Estimates, from a fitted model

# ML-estimated enthalpy of formation [eV atom⁻¹]; ML-estimated Debye temperature θ_D [K]
Al0.267Os0.623B2 [P6/mmm] is -0.24 584
Cr0.6Os0.4 is 0.03 438
Rb3AlO3 [C2/m] is -2.25 251
Cu3AsCl9 is -0.72 191
Mo0.18Ru0.82 [P63/mmc] is -0.05 495
Ce2Ga17 is -0.31 282
KIn [Pm-3m] is -0.21 165
VSbO5 is -1.92 404
N6Ni2 [P21/c] is 0.51 474
Zn0.91Sb0.09O is -1.75 408
Yb3O60 [Fm-3m] is -0.30 234
RbSn2F5 is -2.52 203
Ba3Zn3Te2O12 is -2.18 351
BiF16O10Sb9Se is -1.97 229
LiH2PO3 is -1.82 390
KS2 is -0.80 213